Estimated by a model fitted to DFT

surrogate r2SCAN+rVV10 gives a GaP (110)/CaZn$_{2}$P$_{2}$ (0001) junction a work of separation of 0.57 J m⁻². surrogate r2SCAN+rVV10 predicts that a Mg (10$\bar{1}$0)/cubic C (100) junction (remark: this method failed a lab check: work of separation) has a work of separation of 3.09 J m⁻².